Machine-learning estimates, not calculations

{"compound": "InGaZnO4", "space_group": "P2/m", "system": "Lu at a site normally held by Ga directly beside Sn on the Ga sublattice, an ordered alloy", "method": "ML-HSE06", "complex binding energy, Lu_Ga(0) + Sn_Ga(+1) → Lu_Ga–Sn_Ga(+1) [eV]": 0.03}
{"compound": "monoclinic HfO2", "system": "substitutional P on the Hf sublattice beside Al at a Hf site", "method": "estimated HSE06", "neutral-state association energy [eV]": 4.16}
{"compound": "zincite (ZnO)", "system": "Sc_Zn-V_Zn complex", "method": "ML-estimated HSE06", "binding energy (positive if they attract) (Sc_Zn(+1) + v_Zn(0) → Sc_Zn–v_Zn(+1)) [eV]": 0.32}
{"compound": "zinc-blende GaSb", "system": "S_Sb-Sr_Ga pair", "method": "ML-predicted HSE06", "binding energy for all-neutral constituents [eV]": 1.78}
{"compound": "rutile GeO2", "space_group": "P42/mnm", "system": "Sb on the Ge site beside Hf in place of one Ge atom", "method": "estimated HSE06", "Fermi-level-dependent binding energy at the valence band's top [eV]": 0.04}
{"compound": "diamond cubic Si", "space_group": "Fd-3m", "system": "Ag_Si-In_Si pair", "method": "ML-estimated HSE06", "fixed-charge binding energy for Ag_Si(0) + In_Si(-1) → Ag_Si–In_Si(-1) [eV]": 0.87}
{"compound": "monoclinic ZrO2", "space_group": "P21/c", "system": "F in place of one O atom next to S substituting for O", "method": "ML-estimated HSE06", "binding energy (positive if they attract) (Fermi level at the host's own trapped hole's level) [eV]": -0.7}
{"compound": "rutile SnO2", "system": "Re replacing a Sn atom paired with a Mn interstitial", "method": "estimated HSE06", "energy released by the reaction Re_Sn(+1) + Mn_i(0) → Re_Sn–Mn_i(+1) [eV]": 0.66}
{"compound": "bixbyite Y2O3", "system": "F at an interstitial site adjacent to a single Ga atom replacing O", "method": "estimated HSE06", "binding energy (positive if they attract) (Ga_O(+3) + F_i(-1) → Ga_O–F_i(+2)) [eV]": 2.06}
{"compound": "alpha-GaN", "system": "substitutional beryllium on the gallium sublattice next to a silicon atom occupying a nitrogen site", "method": "ML-estimated HSE06", "binding energy (positive if they attract) (Be_Ga(-1) + Si_N(0) → Be_Ga–Si_N(-1)) [eV]": 0.77}
{"compound": "anatase TiO2", "system": "Mn_i defect paired with a single Ti interstitial at nearest-neighbour distance", "method": "ML-estimated HSE06", "charge-conserving binding energy for Mn_i(+4) + Ti_i(+4) → Mn_i–Ti_i(+8) [eV]": -1.54}
{"compound": "α-quartz SiO2", "system": "nearest-neighbor pair of interstitial potassium and interstitial hydrogen", "method": "ML-HSE06", "stabilization energy of the pair in H_i(+1) + K_i(+1) → H_i–K_i(+2) [eV]": -0.99}
{"compound": "zinc-blende SiGe", "space_group": "F-43m", "system": "Ni at an interstitial site as a nearest neighbour of substitutional Zn on the Si site, an ordered alloy", "method": "estimated HSE06", "binding energy for all-neutral constituents [eV]": 0.96}
{"compound": "zinc-blende BAs", "system": "nearest-neighbor pair of Si at an As site and substitutional Sc on the B sublattice", "method": "ML-estimated HSE06", "binding energy (positive if they attract) (Fermi level at mid-gap) [eV]": -0.11}
{"compound": "HfZrO4", "space_group": "Pc", "system": "Cr interstitial with Cr at an interstitial site as its nearest neighbour, an ordered alloy", "method": "estimated HSE06", "binding energy (positive if they attract) (between neutral defects) [eV]": 0.99}
{"compound": "HfSiO4", "space_group": "I41/amd", "system": "substitutional Si on the Hf sublattice beside Sc substituting for Hf", "method": "ML-estimated HSE06", "Fermi-level-dependent binding energy at the conduction band's bottom [eV]": -0.45}
{"compound": "β-Ga2O3", "space_group": "C2/m", "system": "yttrium atom occupying a gallium site beside carbon substituting for oxygen", "method": "ML-predicted HSE06", "binding energy (positive if they attract) (C_O(-1) + Y_Ga(0) → C_O–Y_Ga(-1)) [eV]": -0.65}
{"compound": "cubic diamond (C)", "system": "complex of interstitial C and an extra, interstitial O atom", "method": "ML-estimated HSE06", "binding energy (positive if they attract) (between neutral defects) [eV]": 3.45}
{"compound": "zinc-blende AlAs", "system": "F-on-As substitution with the Ag-on-Al substitution as its nearest neighbour", "method": "estimated HSE06", "complex binding energy, Ag_Al(-1) + F_As(+1) → Ag_Al–F_As(0) [eV]": 2.23}
{"compound": "zinc-blende ZnSe", "system": "nearest-neighbour pair of the Cl_i defect and Sn substituting for Zn", "method": "ML-predicted HSE06", "neutral-state association energy [eV]": 1.39}
{"compound": "rhombohedral LaAlO3", "system": "Ag on La's site next to interstitial N", "method": "ML-predicted HSE06", "equilibrium binding energy at mid-gap [eV]": 0.81}
{"compound": "hexagonal La2O3", "system": "one Ti atom in place of a host La atom adjacent to a single Sr atom replacing La", "method": "ML-estimated HSE06", "binding energy (positive if they attract) (Sr_La(0) + Ti_La(+1) → Sr_La–Ti_La(+1)) [eV]": 0.43}
{"compound": "alpha-Al2O3", "space_group": "R-3c", "system": "extra Cu atom between lattice sites immediately neighbouring a single Si atom replacing O", "method": "ML-estimated HSE06", "binding energy (positive if they attract) (Si_O(+6) + Cu_i(+2) → Si_O–Cu_i(+8)) [eV]": -2.99}
{"compound": "zinc-blende GaAs", "system": "N substituting for As paired with Sb replacing a Ga atom", "method": "ML-estimated HSE06", "energy released by the reaction N_As(0) + Sb_Ga(+2) + 2 e⁻ → N_As–Sb_Ga(0) [eV]": 0.74}